Surrogate-model predictions

- diamond (carbon), I_{C}–Au_{C}: estimated HSE (remark: shallow levels aren't counted) transition level ε(0/1+) measured from the VBM 2.46 eV